Surrogate-model predictions

Crystal  Case  Theory  Remark  Location of ε(-3/-5) above the valence band edge [eV]
monoclinic HfO2  Cu on the Hf site next to a Sn_Hf substitution  ML-predicted HSE06  shallow levels aren't counted  4.99